Task: estimate the ML-r2SCAN+rVV10 on a learned potential's paths result for cesium diffusion via vacancies in CdCsKBr4 (Imma, No. 74) (ion charge: 1, path: the easiest).
Answer: migration barrier 0.38 eV

Task: estimate the ML-HSE06 on a learned potential's paths result for vanadium diffusion via vacancies in VCu2KSe4 (Ama2, No. 40) (ion charge: 2, path: the easiest).
Answer: migration barrier 1.15 eV

Q: What does ML-r2SCAN on a learned potential's paths give for Cd_i migration in GaInCd4O7 (P63/mmc, No. 194) (ion charge: 2, path: the easiest)?
A: The migration barrier is 0.49 eV.

Q: What does ML-HSE06 on a learned potential's paths give for Ti migration by the vacancy mechanism in Ti3VO6 (Cc) (charge: 1, path: the easiest)?
A: The migration barrier is 1.38 eV.